{"compound": "Ga7 Hg4 In1 O16", "space_group": "R3̄m, rhombohedral", "system": "temperature: 300 K", "method": "ML-r²SCAN+rVV10", "median phonon mean free path for heat conduction [nm]": 32.0}
{"compound": "Mg3 O5 Sr2", "space_group": "Cmmm, orthorhombic", "system": "temperature: 300 K", "method": "ML-r²SCAN", "median phonon mean free path for heat conduction [nm]": 10.6}
{"compound": "Cu1 Nb1 O8 Sb1 Zr1", "space_group": "Aea2, orthorhombic", "system": "temperature: 300 K", "method": "ML-r²SCAN", "median phonon mean free path for heat conduction [nm]": 25.9}
{"compound": "ZnGeS2", "space_group": "P3m1", "system": "at 300 K", "method": "ML-r²SCAN+rVV10", "median phonon mean free path for heat conduction [nm]": 54}
{"compound": "Co2Ge3Se3", "space_group": "R-3", "system": "at 300 K", "method": "ML-r²SCAN", "median phonon mean free path for heat conduction [nm]": 96}
{"compound": "barium molybdate", "space_group": "Cmcm, orthorhombic", "system": "temperature: 300 K", "method": "ML-r²SCAN", "median phonon mean free path for heat conduction [nm]": 8.2}
{"compound": "O6 Se2 Si1", "space_group": "P2₁/c, monoclinic", "system": "temperature: 300 K", "method": "ML-r²SCAN", "median phonon mean free path for heat conduction [nm]": 69}
{"compound": "As4 Be1 Cd1 Sn2", "space_group": "I4̄, tetragonal", "system": "temperature: 300 K", "method": "ML-r²SCAN+rVV10", "median phonon mean free path for heat conduction [nm]": 210}
{"compound": "Cr1 Na1 O2 S2 Sn1", "space_group": "Imm2, orthorhombic", "system": "temperature: 300 K", "method": "ML-r²SCAN", "median phonon mean free path for heat conduction [nm]": 35.8}
{"compound": "As3 Mg2 P1 Sn2", "space_group": "C2, monoclinic", "system": "temperature: 300 K", "method": "ML-r²SCAN", "median phonon mean free path for heat conduction [nm]": 232}
{"compound": "Ba1 La1 Li1 Se1 Te2", "space_group": "Cmcm, orthorhombic", "system": "temperature: 300 K", "method": "ML-r²SCAN+rVV10", "median phonon mean free path for heat conduction [nm]": 20.3}
{"compound": "O3 Pb3 Se2 Sr2", "space_group": "P4mm, tetragonal", "system": "temperature: 300 K", "method": "ML-r²SCAN", "median phonon mean free path for heat conduction [nm]": 9.4}
{"compound": "Cd3 Te4", "space_group": "P4₂/mbc, tetragonal", "system": "temperature: 300 K", "method": "ML-r²SCAN", "median phonon mean free path for heat conduction [nm]": 45}
{"compound": "Hg1 Sb2 Sr2", "space_group": "Cmc2₁, orthorhombic", "system": "temperature: 300 K", "method": "ML-r²SCAN+rVV10", "median phonon mean free path for heat conduction [nm]": 17.1}
{"compound": "Be2 Mg1 Te4 Zn1", "space_group": "I4̄, tetragonal", "system": "temperature: 300 K", "method": "ML-r²SCAN+rVV10", "median phonon mean free path for heat conduction [nm]": 179}
{"compound": "SrLaZnSbO6", "space_group": "Pc", "system": "at 300 K", "method": "ML-r²SCAN", "median phonon mean free path for heat conduction [nm]": 31.5}
{"compound": "Cs2Be3Al5H23", "space_group": "R-3", "system": "at 300 K", "method": "ML-r²SCAN", "median phonon mean free path for heat conduction [nm]": 17.9}
{"compound": "copper(II) chloride", "space_group": "C2/m, monoclinic", "system": "temperature: 300 K", "method": "ML-r²SCAN+rVV10", "median phonon mean free path for heat conduction [nm]": 16.2}
{"compound": "Bi1 Cr2 K1 Mo2 O14 Re1", "space_group": "P1, triclinic", "system": "temperature: 300 K", "method": "ML-r²SCAN", "median phonon mean free path for heat conduction [nm]": 15.7}
{"compound": "Ca1 Mn2 O6 Sn1", "space_group": "Amm2, orthorhombic", "system": "temperature: 300 K", "method": "ML-r²SCAN", "median phonon mean free path for heat conduction [nm]": 29.8}
{"compound": "La5 O12 Sc3", "space_group": "I4̄, tetragonal", "system": "temperature: 300 K", "method": "ML-r²SCAN", "median phonon mean free path for heat conduction [nm]": 39}
{"compound": "Cl6 K2 Na1 Rh1", "space_group": "P3̄m1, trigonal", "system": "temperature: 300 K", "method": "ML-r²SCAN+rVV10", "median phonon mean free path for heat conduction [nm]": 6.2}
{"compound": "K1 Ni1 O2", "space_group": "Cmcm, orthorhombic", "system": "temperature: 300 K", "method": "ML-r²SCAN", "median phonon mean free path for heat conduction [nm]": 7.9}
{"compound": "Bi2 Mg1 O4", "space_group": "I4cm, tetragonal", "system": "temperature: 300 K", "method": "ML-r²SCAN", "median phonon mean free path for heat conduction [nm]": 41}
{"compound": "Sr5Al2PtO13", "space_group": "P63mc", "system": "at 300 K", "method": "ML-r²SCAN+U", "median phonon mean free path for heat conduction [nm]": 12.0}
{"compound": "cadmium bromide", "space_group": "R3, rhombohedral", "system": "temperature: 300 K", "method": "ML-r²SCAN+rVV10", "median phonon mean free path for heat conduction [nm]": 14.5}
{"compound": "As2 Ga1 Sc1", "space_group": "Pna2₁, orthorhombic", "system": "temperature: 300 K", "method": "ML-r²SCAN", "median phonon mean free path for heat conduction [nm]": 51}
{"compound": "Ba2ZrS3F2", "space_group": "Pnma", "system": "at 300 K", "method": "ML-r²SCAN", "median phonon mean free path for heat conduction [nm]": 28.3}
{"compound": "BaSrMg2O4", "space_group": "C2/m", "system": "at 300 K", "method": "ML-r²SCAN", "median phonon mean free path for heat conduction [nm]": 22.0}
{"compound": "Mn1 O16 Ti7", "space_group": "C2, monoclinic", "system": "temperature: 300 K", "method": "ML-r²SCAN+U", "median phonon mean free path for heat conduction [nm]": 27.6}
{"compound": "Bi1 K3 O9 Sn3", "space_group": "R3̄, rhombohedral", "system": "temperature: 300 K", "method": "ML-r²SCAN", "median phonon mean free path for heat conduction [nm]": 32.2}
{"compound": "As2 Mg1 Sr2", "space_group": "Cmc2₁, orthorhombic", "system": "temperature: 300 K", "method": "ML-r²SCAN+rVV10", "median phonon mean free path for heat conduction [nm]": 31.3}